Within ML-r2SCAN meta-GGA, La4YLu8Sc3Te24 (P21, monoclinic) is found to have an electronic permittivity of 9.1.
Within ML-r2SCAN meta-GGA, Li2PdTeO6 (R3, rhombohedral) is found to have an electronic permittivity of 5.31.